Approximate values from a learned model for materials that may not exist (not first-principles results)

1. ThZr$_{6}$Ni$_{7}$In$_{3}$PbAs$_{3}$ [R3]: ML-HSE06 hybrid DFT estimated band gap 0.53 eV
2. VZnNO6 [Pbcn], Li on Zn's site, in the growth that favours it most: ML-r2SCAN with HSE06 band edges (remark: further charges may be stable) formation energy with Fermi level in mid gap 0.57 eV
3. Bi2OSe2 [Ibam]: ML-r2SCAN meta-GGA hole mass 0.52 m_e
4. Sr$_{2}$CuF$_{6}$ [Cmce]: ML-r2SCAN+U formation energy -3.48 eV per atom
5. amorphous Ca82Co11B7: ML-r2SCAN meta-GGA (remark: a learned potential made the glass; the modulus is about 15% above a fully relaxed glass's) Young's modulus 19.5 GPa
6. LiFe2Cl6 [P42nm]: ML-r2SCAN+U (remark: without LO-TO splitting) highest zone-center phonon frequency 370 cm⁻¹
7. Zr$_{2}$WPd$_{3}$In$_{2}$ [P3m1]: ML-r2SCAN meta-GGA plasma frequency 3.19 eV
8. AuIn$_{2}$ (111)/monolayer WSSe (Se side down) junction: ML-r2SCAN+rVV10 unrelaxed work of separation 0.39 J/m²
9. RuAl (110)/SiC (110) (zinc blende structure) stack: ML-r2SCAN+rVV10 (remark: this method failed a lab check) work of separation 3.61 J/m²
10. Ag4Bi2Se5 [Pnna]: ML-DD-r2SCANH with spin-orbit coupling estimated band gap 1.15 eV
11. Se-As-Sb glass (19 at.% As and 6 at.% Sb, balance Se): ML-r2SCAN+rVV10 (remark: a learned potential made the glass) Young's modulus 14.1 GPa
12. Hf$_{7}$Nb$_{7}$Si$_{7}$GeRh$_{7}$(211) slab [P-4m2]: ML-r2SCAN meta-GGA surface energy 2.27 J/m²
13. Pb$_{0.5}$Ba$_{0.5}$SnO$_{3}$/BaSnO$_{3}$ heterojunction on a (001) PbZr$_{0.75}$Sn$_{0.25}$O$_{3}$ substrate: an ML model of a dielectric-dependent hybrid + spin-orbit coupling (remark: this method failed a lab check) electron barrier from the first layer into the second -0.33 eV
14. Ca3H5Cl [Cmcm], (130) surface: ML-r2SCAN+rVV10 surface energy 0.61 J/m²
15. YRhCu$_{4}$ [Cmmm]: ML-r2SCAN meta-GGA shear modulus 58 GPa
16. MgCdTi2O6 [R3], (11-20) surface, from the bulk band edges: ML-HSE06 hybrid DFT ionization potential 7.99 eV
17. Sr2GeO4 [P21/c]: ML-HSE06 hybrid DFT estimated band gap 5.53 eV
18. LiSiB [P6$_{3}$mc], at 300 K: ML-r2SCAN meta-GGA isotopically pure lattice thermal conductivity 27.3 W/(m K)
19. Zr [P6/mmm], dilute Ir solute: ML-r2SCAN meta-GGA heat of solution from its element -0.76 eV
20. Cu$_{3}$HfO$_{4}$ [C2/m], neutral $\mathrm{v_{O}}$, O-rich: ML-r2SCAN meta-GGA formation energy 3.71 eV
21. SmInGeRu$_{2}$ [R-3]: ML-r2SCAN meta-GGA plasma frequency 2.20 eV
22. Al0.25Ga0.75As0.6875P0.3125/Al0.6875Ga0.3125As0.875P0.125 on AlAs(001): ML-HSE06 + spin-orbit coupling (remark: this method failed a lab check) hole barrier from the first layer into the second 0.22 eV
23. Mg$_{4}$ZrAg [P4/mmm]: ML-r2SCAN meta-GGA formation energy -0.04 eV per atom
24. Ba$_{2}$GdAlS$_{5}$ [Cmc2$_{1}$]: ML-r2SCAN+rVV10 hole mass 1.51 m_e
25. Ti$_{5}$SBr$_{5}$Cl$_{6}$ [P3]: ML-r2SCAN+U+rVV10 hole mass 9.8 m_e
26. Pd$_{2}$ZrSb [P6$_{3}$/mmc], neutral $\mathrm{v_{Sb}}$, Sb-rich: ML-r2SCAN meta-GGA formation energy 2.61 eV
27. Ba3Zn2Ga4Si2 [P-3m1], (0001) surface: ML-r2SCAN meta-GGA work function 1.78 eV
28. Ba$_{6}$Ca$_{3}$Cd$_{2}$NiSb$_{6}$O$_{3}$ [P2$_{1}$/c]: ML-r2SCAN+rVV10 (remark: without LO-TO splitting) highest zone-center phonon frequency 396 cm⁻¹
29. Ca5Nb4O15 [Pm]: ML-r2SCAN meta-GGA static dielectric constant 58.2
30. Ag$_{2}$CuInF$_{6}$ [P2$_{1}$/c]: ML-r2SCAN meta-GGA formation energy -1.79 eV per atom
31. V$_{3}$Sb in contact with Si (110): ML-r2SCAN with HSE06 band edges (remark: this method failed a lab check) electron barrier 0.42 eV
32. Fe(SO4)F [P-1], at 300 K: ML-r2SCAN+U isotopically pure lattice thermal conductivity 3.4 W/(m K)